Estimates from a network trained on simulations for real and hypothetical materials (not first-principles results).

| Formula | Symmetry | Case | Theory | Result |
|---|---|---|---|---|
| thallium manganese sulfide TlMn8S7 | Cmmm | neutral v(Tl), thallium-rich environment | ML-r2SCAN | unrelaxed defect formation energy 0.86 eV |
| YMnNiSi2 | I-4m2 | - | ML-r2SCAN | cohesive energy per atom with spin-orbit coupling (SOC) 4.98 eV atom⁻¹ |